Estimated by a model fitted to DFT

| formula | method | remark | ideal work of separation [J/m²] |
|---|---|---|---|
| film of P6₃/mmc Ti₂GaN (0001) on P2₁/c Ca₃WO₆ (001) | ML-predicted r²SCAN+rVV10 | this method failed a lab check: work of separation | 2.56 |
| film of Fd-3m ZrW₂ (110) on Ia-3 Dy₂O₃ (110) | ML-predicted r²SCAN+rVV10 | this method failed a lab check: work of separation | 2.52 |
| film of Fm-3m TiN (100) on Cmcm CaPtO₃ (011) | ML-predicted r²SCAN+rVV10 | this method failed a lab check: work of separation | 2.85 |
| film of Cmcm TiSi₂ (001) on P-3m1 BaMg₂Bi₂ (0001) | ML-predicted r²SCAN+rVV10 | this method failed a lab check: work of separation | 0.94 |
| film of P6₃/mmc BN (0001) on P3₁21 GaPO₄ (10-10) | ML-predicted r²SCAN+rVV10 | - | 0.25 |
| film of P-62m TaN (10-11) on P6₃mc GaN (11-20) | ML-predicted r²SCAN+rVV10 | this method failed a lab check: work of separation | 2.2 |
| film of I4/mmm Bi₂O₂Se (101) on P2₁/m PbTi₃O₇ (001) | ML-predicted r²SCAN+rVV10 | - | 1.15 |
| film of C2/m Pt₃Si (10-1) on Pnma La₂TiO₅ (001) | ML-predicted r²SCAN+rVV10 | this method failed a lab check: work of separation | 1.94 |
| film of Fm-3m CaF₂ (110) on Fm-3m Mg₂Sn (110) | ML-predicted r²SCAN+rVV10 | - | 0.77 |
| Fm-3m HgPo(100) on Fm-3m ScSe(100) | ML-predicted r²SCAN+rVV10 | - | 1.15 |
| film of P-3m1 Ba₃MgNb₂O₉ (10-12) on Pm-3m BaSnO₃ (100) | ML-predicted r²SCAN+rVV10 | - | 1.47 |
| film of Pm-3m BaSnO₃ (100) on P-3m1 La₂O₂Se (01-11) | ML-predicted r²SCAN+rVV10 | - | 1.54 |